# Values estimated by a neural network (not simulated directly)

Calculations on InCs<sub>3</sub>F<sub>6</sub> [P2<sub>1</sub>/c] with ML-r2SCAN+rVV10 yield a DOS effective mass m*<sub>DOS</sub> (holes) of 20.7 m0.

Calculations on FeCsSe<sub>2</sub> [C2/c] with ML-DFT-r2SCAN yield a DOS effective mass m*<sub>DOS</sub> (holes) of 3.22 m0.

With ML-DFT-r2SCAN, we obtain for Ce<sub>3</sub>Si<sub>2</sub>O<sub>8</sub>Br [C2/c] a DOS effective mass m*<sub>DOS</sub> (holes) of 27.9 m0.

With ML-r2SCAN+rVV10, we obtain for CsBa2I5 [P2/m] a DOS effective mass m*<sub>DOS</sub> (holes) of 3.24 m0.

With ML-DFT-r2SCAN, we obtain for LiGaZr2O6 [P21/c] a DOS effective mass m*<sub>DOS</sub> (holes) of 5.6 m0.

Calculations on BeTlCdInS4 [Cm] with ML-DFT-r2SCAN yield a DOS effective mass m*<sub>DOS</sub> (holes) of 1.61 m0.

With ML-r2SCAN+rVV10, we obtain for Sn<sub>2</sub>GaNaCl<sub>6</sub> [R3] a DOS effective mass m*<sub>DOS</sub> (holes) of 3.52 m0.

With ML-r2SCAN+rVV10, we obtain for ScTl<sub>9</sub>Se<sub>6</sub> [I4/m] a DOS effective mass m*<sub>DOS</sub> (holes) of 0.82 m0.

With ML-DFT-r2SCAN, we obtain for MgSiN<sub>2</sub> [Pna2<sub>1</sub>] a DOS effective mass m*<sub>DOS</sub> (holes) of 2.73 m0.

Calculations on C24H38Cu4I6In4O4 [P-1] with ML-r2SCAN+rVV10 yield a DOS effective mass m*<sub>DOS</sub> (holes) of 8.8 m0.

With ML-DFT-r2SCAN, we obtain for UAgBa<sub>2</sub>O<sub>6</sub> [Fm-3m] a DOS effective mass m*<sub>DOS</sub> (holes) of 5.6 m0.

Calculations on C<sub>14</sub>H<sub>24</sub>Cl<sub>12</sub>CaN<sub>8</sub>Nb<sub>6</sub> [Fm-3m] with ML-r2SCAN+rVV10 yield a DOS effective mass m*<sub>DOS</sub> (holes) of 7.7 m0.

Calculations on La3BeSbS7 [P63] with ML-DFT-r2SCAN yield a DOS effective mass m*<sub>DOS</sub> (holes) of 1.82 m0.

Calculations on ReHfCsN<sub>4</sub> [P2<sub>1</sub>/m] with ML-DFT-r2SCAN yield a DOS effective mass m*<sub>DOS</sub> (holes) of 5.0 m0.

With ML-r2SCAN+U+rVV10, we obtain for MnNa<sub>6</sub>Br<sub>2</sub>I<sub>6</sub> [Fm-3m] a DOS effective mass m*<sub>DOS</sub> (holes) of 3.49 m0.

Calculations on NiZnBa<sub>2</sub>O<sub>5</sub> [P-6m2] with ML-r2SCAN+U yield a DOS effective mass m*<sub>DOS</sub> (holes) of 5.1 m0.